Na₄CuAgAs₂ (C2/m, no. 12), v_As center
functional: ML-HSE06
remark: further charges may be stable
transition level ε(0/+) measured from the VBM: 1.2 eV

InGa7N8 (Cm), Si on Ga's site
functional: ML-HSE06
remark: further charges may be stable
transition level ε(0/+) measured from the VBM: 2.7 eV